Estimates for ideal, clean interfaces

- P6/mmm NdGa2(0001) on C2/c SrGa4O7(100): ML-r2SCAN+rVV10 (remark: this method failed a lab check: work of separation) work per unit area to separate the interface into two free surfaces 2.9 J/m²
- R-3m B (01-12) with a P63mc ZnO (10-10) overlayer: ML-r2SCAN+rVV10 work per unit area to separate the interface into two free surfaces 3.08 J/m²
- Pm-3m HoTl(100) on Fm-3m CaF2(110): ML-r2SCAN+rVV10 (remark: this method failed a lab check: work of separation) work per unit area to separate the interface into two free surfaces 1.24 J/m²
- P63/mmc BaAgP (10-10) with a P4/mmm NbRu (101) overlayer: ML-r2SCAN+rVV10 (remark: this method failed a lab check: work of separation) work per unit area to separate the interface into two free surfaces 1.84 J/m²